Machine-learning estimates, not calculations

ML-predicted HSE06 hybrid DFT gives C on Al's site next to Re on Al's site in zinc-blende AlAs in F-43m (remark: shallow levels aren't counted) a transition level above valence band (+3/+2) of 0.18 eV.
ML-estimated HSE06 hybrid DFT gives a complex of a Na dopant on a B site and a S dopant on a N site in c-boron nitride (remark: shallow levels aren't counted) a transition level above valence band (0/-1) of 1.66 eV.
surrogate HSE06 hybrid DFT predicts that a complex of a Hf dopant on a Sn site and a Si dopant on a Sn site in rutile tin(IV) oxide in P42/mnm (remark: shallow levels aren't counted) has a transition level above valence band (+1/0) of 0.63 eV.
ML-HSE06 hybrid DFT gives a complex of a Mg dopant on a Ga site and a Si dopant on an O site in β-gallium sesquioxide (remark: shallow levels aren't counted) a transition level above valence band (+3/+1) of 2.54 eV.
ML-estimated HSE06 hybrid DFT gives As on O's site next to Be on Zr's site in HfZrO4 in Pc (an ordered alloy) (remark: shallow levels aren't counted) a transition level above valence band (-1/-3) of 3.25 eV.
surrogate HSE06 hybrid DFT predicts that a complex of a F dopant on a S site and a P dopant on a S site in zinc blende ZnS (remark: shallow levels aren't counted) has a transition level above valence band (0/-2) of 3.1 eV.
surrogate HSE06 hybrid DFT gives a complex of an Au dopant on a Ge site and a Bi dopant on a Ge site in zinc blende Si0.5Ge0.5 (ordered mixed crystal) (remark: shallow levels aren't counted) a transition level above valence band (0/-1) of 0.7 eV.
surrogate HSE06 hybrid DFT gives a complex of a La dopant on a Sr site and a Fe interstitial in tetragonal strontium titanium trioxide (remark: shallow levels aren't counted) a transition level above valence band (+3/+2) of 1.65 eV.
ML-HSE06 hybrid DFT predicts that a complex of a Mn dopant on a Ga site and a Si dopant on a Sb site in zinc blende gallium(III) antimonide (remark: shallow levels aren't counted) has a transition level above valence band (0/-1) of 0.01 eV.
ML-estimated HSE06 hybrid DFT gives a complex of a substitutional Ag dopant and a substitutional O dopant in diamond (carbon) (remark: shallow levels aren't counted) a transition level above valence band (-1/-2) of 3.64 eV.
ML-HSE06 hybrid DFT predicts that a complex of a Be dopant on a Ti site and a C dopant on a Ti site in rutile titanium(IV) oxide in P42/mnm (remark: shallow levels aren't counted) has a transition level above valence band (-2/-4) of 3.21 eV.
surrogate HSE06 hybrid DFT gives a complex of an In dopant on an Al site and a Ti dopant on an Al site in θ-aluminum(III) oxide (remark: shallow levels aren't counted) a transition level above valence band (0/-1) of 5.63 eV.